# Predictions of a model fitted to DFT (not simulated directly)

Q: What does ML-HSE06 hybrid DFT give for cesium scandium silver oxide (CsSc₂AgO₄) (R3̄)?
A: The birefringence Δn is 0.053.

Q: What does ML-HSE06, of the electrons alone, at long wavelengths give for gadolinium cadmium zirconium oxide (Gd₂CdZrO₆) (P2₁/c)?
A: The birefringence Δn is 0.045.

Q: What does ML-r2SCAN, of the electrons alone, at long wavelengths give for Mg2As2O7 (C2/m)?
A: The birefringence Δn is 0.035.

Task: estimate the ML-r2SCAN and r2SCAN+rVV10 result for AuGeSe₂ (Pnma).
Answer: birefringence Δn 0.509

Task: estimate the ML-r2SCAN and r2SCAN+rVV10 result for SiGeS₂O₂ (Pna2₁).
Answer: birefringence Δn 0.157

Task: estimate the ML-HSE06 hybrid DFT result for Sr₂SiS₄ (P2₁/m).
Answer: birefringence Δn 0.039

Task: estimate the ML-r2SCAN meta-GGA result for GdAu(CO3)2 (C2/c).
Answer: birefringence Δn 0.190

Q: What does ML-HSE06 hybrid DFT give for Ga3AlS4 (P-43m)?
A: The birefringence Δn is 0.010.